{"formula": "1L-MoSi2N4 contacted by AuIn2(111)", "xc": "ML-r²SCAN+rVV10", "unrelaxed work of separation W_sep [J/m2]": 0.3}
{"formula": "1L-ZrSe3 contacted by Ir(110)", "xc": "ML-r²SCAN+rVV10", "unrelaxed work of separation W_sep [J/m2]": 2.7}
{"formula": "monolayer PtTe2 on TaC(100)", "xc": "ML-r²SCAN+rVV10", "unrelaxed work of separation W_sep [J/m2]": 1.0}
{"formula": "1L-phosphorene contacted by VTe2", "xc": "ML-r²SCAN+rVV10", "unrelaxed work of separation W_sep [J/m2]": 0.3}
{"formula": "1L-HfSe2 contacted by Au(110)", "xc": "ML-r²SCAN+rVV10", "unrelaxed work of separation W_sep [J/m2]": 0.7}
{"formula": "1L-WSi2N4 contacted by 1T-TaSe2", "xc": "ML-r²SCAN+rVV10", "unrelaxed work of separation W_sep [J/m2]": 0.3}
{"formula": "monolayer MoSe2 on W(110)", "xc": "ML-r²SCAN+rVV10", "unrelaxed work of separation W_sep [J/m2]": 1.5}
{"formula": "1L-MoSSe (Se side down) contacted by Ni(100)", "xc": "ML-r²SCAN+rVV10", "unrelaxed work of separation W_sep [J/m2]": 1.5}
{"formula": "monolayer InSe on In(001)", "xc": "ML-r²SCAN+rVV10", "unrelaxed work of separation W_sep [J/m2]": 0.3}
{"formula": "1L-GaTe contacted by Zn(0001)", "xc": "ML-r²SCAN+rVV10", "unrelaxed work of separation W_sep [J/m2]": 0.4}
{"formula": "1L-MoTe2 contacted by Ti(0001)", "xc": "ML-r²SCAN+rVV10", "unrelaxed work of separation W_sep [J/m2]": 1.6}
{"formula": "1L-WS2 contacted by Mo(100)", "xc": "ML-r²SCAN+rVV10", "unrelaxed work of separation W_sep [J/m2]": 1.9}
{"formula": "1L-BiOBr contacted by As(01-12)", "xc": "ML-r²SCAN+rVV10", "unrelaxed work of separation W_sep [J/m2]": 0.3}
{"formula": "1L-SnS contacted by Rh(100)", "xc": "ML-r²SCAN+rVV10", "unrelaxed work of separation W_sep [J/m2]": 3.0}
{"formula": "monolayer Sb2Te3 on Bi(01-12)", "xc": "ML-r²SCAN+rVV10", "unrelaxed work of separation W_sep [J/m2]": 0.4}
{"formula": "1L-PtSe2 contacted by Au(111)", "xc": "ML-r²SCAN+rVV10", "unrelaxed work of separation W_sep [J/m2]": 0.8}